Machine-learning estimates, not calculations

| Crystal | Functional | Remark | Work of interfacial separation [J/m²] |
|---|---|---|---|
| Co (111) (Fm-3m)/CuBSe2 (110) (I-42d) stack | ML-estimated r2SCAN+rVV10 | this method failed a lab check: work of separation | 1.78 |
| Co (0001) (P6_3/mmc)/Ba3As2O8 (0001) (R-3m) stack | ML-estimated r2SCAN+rVV10 | this method failed a lab check: work of separation | 0.44 |
| I4/mmm Mn2Au(001) on P63mc ZnO(0001)B | ML-estimated r2SCAN+rVV10 | this method failed a lab check: work of separation | 2.61 |
| RuSi (110) (P2_13)/ZnS (110) (F-43m) stack | ML-estimated r2SCAN+rVV10 | - | 1.22 |
| Cmcm BaZnOS(110) on Pnma CaH2(001) | ML-estimated r2SCAN+rVV10 | - | 1.41 |
| VB (010) (Cmcm)/RbI (110) (Fm-3m) stack | ML-estimated r2SCAN+rVV10 | this method failed a lab check: work of separation | 0.58 |
| NiGe (001) (Pnma)/LiBr (100) (Fm-3m) stack | ML-estimated r2SCAN+rVV10 | this method failed a lab check: work of separation | 0.31 |
| I4/mcm Ta5Ge3(110) on P-3m1 CaZn2As2(0001) | ML-estimated r2SCAN+rVV10 | this method failed a lab check: work of separation | 2.21 |